Surrogate-model predictions

cubic HoTl (100) on top of cubic silver (111) by ML-estimated r2SCAN+rVV10 → ideal work of separation (W_sep) 2.31 J m-2
Pm-3m ScRh3(100) on Pnma LaAsTe(001) by ML-estimated r2SCAN+rVV10 (remark: this method failed a lab check: work of separation) → ideal work of separation (W_sep) 2.33 J m-2
Fm-3m ThN(100) on Fdd2 Y3Ge5(011) by ML-estimated r2SCAN+rVV10 → ideal work of separation (W_sep) 1.79 J m-2
P-3m1 Sc2C(0001) on P-3m1 HfTe2(0001) by ML-estimated r2SCAN+rVV10 → ideal work of separation (W_sep) 1.76 J m-2
Pm-3m ThRh3(100) on Pmn21 Cu2CdSiSe4(010) by ML-estimated r2SCAN+rVV10 (remark: this method failed a lab check: work of separation) → ideal work of separation (W_sep) 2.33 J m-2
cubic SmRh (110) on top of orthorhombic IrGe (101) by ML-estimated r2SCAN+rVV10 → ideal work of separation (W_sep) 3.02 J m-2
tetragonal CoPt (001) on top of cubic copper tantalum selenide (100) by ML-estimated r2SCAN+rVV10 (remark: this method failed a lab check: work of separation) → ideal work of separation (W_sep) 1.87 J m-2
cubic PrMg2 (100) on top of cubic Ti3AlN (100) by ML-estimated r2SCAN+rVV10 → ideal work of separation (W_sep) 2.13 J m-2
cubic terbium monotelluride (100) on top of cubic triiron silicide (100) by ML-estimated r2SCAN+rVV10 → ideal work of separation (W_sep) 2.05 J m-2
orthorhombic dimolybdenum carbide (101) on top of rhombohedral SrSn2As2 (0001) by ML-estimated r2SCAN+rVV10 → ideal work of separation (W_sep) 1.83 J m-2
orthorhombic Ba2ZnAs2 (110) on top of cubic calcium fluoride (111) by ML-estimated r2SCAN+rVV10 → ideal work of separation (W_sep) 0.3 J m-2
I4/mmm Mn3Ga(001) on Fm-3m Pb(110) by ML-estimated r2SCAN+rVV10 → ideal work of separation (W_sep) 1.8 J m-2
Pm-3m TbMg(110) on Fd-3m Bi2Sn2O7(110) by ML-estimated r2SCAN+rVV10 (remark: this method failed a lab check: work of separation) → ideal work of separation (W_sep) 3.57 J m-2
P4/mmm MnAl(001) on Pm-3m SrZrO3(110) by ML-estimated r2SCAN+rVV10 (remark: this method failed a lab check: work of separation) → ideal work of separation (W_sep) 1.67 J m-2
tetragonal dizirconium silicide (101) on top of tetragonal boron phosphate (100) by ML-estimated r2SCAN+rVV10 (remark: this method failed a lab check: work of separation) → ideal work of separation (W_sep) 0.89 J m-2
cubic potassium (110) on top of hexagonal cadmium (10-11) by ML-estimated r2SCAN+rVV10 → ideal work of separation (W_sep) 0.81 J m-2
Pnma SrCaSi(100) on I41/amd GdVO4(110) by ML-estimated r2SCAN+rVV10 → ideal work of separation (W_sep) 1.15 J m-2
Pnma NiSi(011) on Fm-3m Al(111) by ML-estimated r2SCAN+rVV10 → ideal work of separation (W_sep) 2.18 J m-2
F-43m ErAuSn(110) on F-43m ScPtSb(110) by ML-estimated r2SCAN+rVV10 → ideal work of separation (W_sep) 3.09 J m-2
cubic Sr3BiN (110) on top of cubic yttrium oxide (110) by ML-estimated r2SCAN+rVV10 → ideal work of separation (W_sep) 1.03 J m-2
cubic cadmium selenide (100) on top of cubic rubidium fluoride (100) by ML-estimated r2SCAN+rVV10 → ideal work of separation (W_sep) 0.37 J m-2
bismuth (0001) deposited on ceria (110) (fluorite structure) by ML-estimated r2SCAN+rVV10 (remark: this method failed a lab check: a work of adhesion's change between two substrates) → separation work 0.47 J m-2
cubic scandium antimonide (100) on top of tetragonal dihafnium silicide (211) by ML-estimated r2SCAN+rVV10 → ideal work of separation (W_sep) 1.94 J m-2
rhodium (001) deposited on Ti-terminated titanium diboride (0001) (aluminium diboride structure) by ML-estimated r2SCAN+rVV10 (remark: this method has passed no lab check, and failed one on pairs that react) → separation work 6.87 J m-2
C2/m Hf2Te(001) on I4/mmm Y2BiO2(001) by ML-estimated r2SCAN+rVV10 → ideal work of separation (W_sep) 1.51 J m-2
cubic sodium (100) on top of cubic TmAu (110) by ML-estimated r2SCAN+rVV10 → ideal work of separation (W_sep) 0.93 J m-2
orthorhombic Pd7Se4 (010) on top of orthorhombic zirconium disilicide (010) by ML-estimated r2SCAN+rVV10 → ideal work of separation (W_sep) 3.39 J m-2
P4/mmm TiAl(001) on Fm-3m Rb2SnCl6(100) by ML-estimated r2SCAN+rVV10 (remark: this method failed a lab check: work of separation) → ideal work of separation (W_sep) 0.56 J m-2
tantalum (110) deposited on dimolybdenum nitride (001) (anti-anatase structure) by ML-estimated r2SCAN+rVV10 (remark: this method has passed no lab check, and failed one on pairs that react) → separation work 4.5 J m-2
P63mc Ru7B3(10-10) on P42/mnm RuO2(100) by ML-estimated r2SCAN+rVV10 → ideal work of separation (W_sep) 3.2 J m-2
nickel (111) deposited on niobium nitride (110) (rock salt structure) by ML-estimated r2SCAN+rVV10 (remark: this method has passed no lab check, and failed one on pairs that react) → separation work 3.62 J m-2
orthorhombic Ir3Si4 (100) on top of tetragonal zinc indium selenide (001) by ML-estimated r2SCAN+rVV10 (remark: this method failed a lab check: work of separation) → ideal work of separation (W_sep) 1.45 J m-2